A machine-learned model estimated all of the following values to approximate the stated functional; they are not calculations or measurements. Some random noise has been added.

What does ML-HSE06 give for the pair binding energy (energy of the isolated neutral defects minus that of the neutral pair) of Br on the S sublattice and the Zn interstitial side by side in bulk 2H-MoS2? about 0.6 eV.
The ML-HSE06 result for the neutral-interstitial binding energy of Cl at an interstitial site trapped by a cluster of three Bi substituted next to a vacancy in Ge (Fd-3m) is about 2.2 eV.
We consider the 1NN complex of one Hf atom in an interstitial position with the Al-on-Zn substitution in crystalline InGaZnO4, with Ga and Zn ordered in rows, for which the ML-HSE06 binding energy (energy released when two neutral defects form a neutral pair) is about -1.0 eV.
Turning to the defect in Si (Fd-3m) made by adding an interstitial Sc atom to a vacant site bordered by one Te in substitutional positions, the ML-HSE06 trap binding energy (last interstitial only, all species neutral, positive if trapped) amounts to about 2.8 eV.
The ML-r2SCAN functional places the segregation energy for an interface between Cu (fcc) and SiGe(110) containing Cr at an interstitial site (remark: an idealized interface) at -1.5 eV.
The ML-HSE06 result for the binding energy (energy released when two neutral defects form a neutral pair) of the Mn interstitial as a nearest neighbour of an extra Pt atom between lattice sites in rhombohedral LaAlO3 is about 1.0 eV.
For an extra Cr atom between lattice sites and substitutional Ta on the Zn site on neighbouring sites in ZnTe (F-43m), ML-HSE06 gives the pair binding strength (energy by which the neutral pair lies below its separate neutral constituents) as about 2.4 eV.
The predicted pair dissociation energy (energy needed to split the neutral pair into isolated neutral defects) for a complex of a single Nb interstitial and the Se-on-O substitution at nearest-neighbour separation in ZrO2, using ML-HSE06, is 0.3 eV.
When the Sb_Ge substitutional defect immediately neighbouring Cu on the Ge sublattice in SiGe is treated with ML-HSE06, the pairing energy (isolated neutral defects minus neutral pair, positive if bound) is 1.22 eV.
With exchange and correlation described by ML-HSE06, the neutral-pair binding energy for a defect pair in SiGe (F-43m) with the Re_Si substitutional defect next to W occupying one Si site is 1.3 eV.
In this work, the pair binding strength (energy by which the neutral pair lies below its separate neutral constituents) for interstitial Mn and H occupying one O site in adjacent positions in the rock-salt MgO lattice at the ML-HSE06 level is 5.0 eV.
The ML-r2SCAN prediction for the segregation energy (energy change on moving the dopant from inside the semiconductor to its most stable interface site) of the NbGe2/SiGe(110) interface with the Be_Si substitutional defect (remark: an idealized interface) is about -0.36 eV.
What does ML-HSE06 give for the pair dissociation energy (energy needed to split the neutral pair into isolated neutral defects) of a defect pair in monolayer MoTe2 with substitutional C on the Mo site next to Zr substituting for Te? 3.1 eV.
Our ML-HSE06 estimate of the interstitial trapping energy (energy before capture minus energy after, neutral charge states throughout) for the defect in silicon made by adding the Cr interstitial to the dopant-decorated vacancy Mg3V is 1.9 eV.
For reference, the ML-HSE06 neutral-pair binding energy (positive when the pair is more stable than its separate neutral parts) for the Ru adatom next to substitutional H on the S site in monolayer WS2 is 2.54 eV.
With exchange and correlation described by ML-HSE06, the pair binding strength (energy by which the neutral pair lies below its separate neutral constituents) for SiGe containing La at a site normally held by Si and one As atom in place of a host Si atom as nearest neighbours is about 1.9 eV.
For the complex binding energy (sum of the two neutral formation energies minus that of the neutral pair) for a pair of adjacent defects in Si comprising one Ba atom in place of a host Si atom and Ca occupying one Si site, the ML-HSE06 value is 2.6 eV.
With exchange and correlation described by ML-r2SCAN, the interface segregation energy (referenced to the dopant inside the semiconductor, negative if the best interface site attracts it) for Al substituting for Si at the junction of Mg (hcp) and SiGe(001) (remark: an idealized interface) is -1.0 eV.
